Estimated by a model fitted to DFT

[ML-hybrid DFT (HSE06)] orthorhombic HfO2 (space group Pca2_1), pair made of an interstitial nickel atom and a substitutional tantalum impurity at the hafnium site (Ni(i)–Ta(Hf)): complex binding energy for EF = Ev + Eg/2 (positive means attraction) = 0.14 eV